Machine-learning estimates for materials that may not exist (not calculations).

At the ML-r²SCAN+D3 level, amorphous P30Te49Se21 (remark: a learned potential made the glass) shows an energy of formation per atom of 0.07 eV atom⁻¹.
According to ML-r²SCAN+D3, amorphous Ga12Sb5Si48S35 (remark: a learned potential made the glass) has an energy of formation per atom of -0.33 eV atom⁻¹.